Machine-learning estimates, not calculations

4H-SiC, vacancy–Ge defect pair (VSi–GeC) by ML-predicted HSE → E_b for Ge_C^× + V_Si′′ -> (Ge_C–V_Si)′′ (energy released on pairing) 2.78 eV